Surrogate-model predictions

Q: What does estimated DFT-HSE06 give for a defect pair of an interstitial H atom and a S dopant on an O site (H_i–S_O) in tetragonal rutile tin(IV) oxide (remark: shallow levels aren't counted)?
A: The transition level (5+/7+) above E_v is 0.31 eV.

Task: estimate the ML-predicted DFT-HSE06 result for a defect pair of a Ta dopant on a Hf site and a Fe dopant on a Zr site (Ta_Hf–Fe_Zr) in monoclinic ordered Hf0.5Zr0.5O2 [Pc] (ordered alloy structure) (remark: shallow levels aren't counted).
Answer: acceptor level (−/0) above E_v 3.03 eV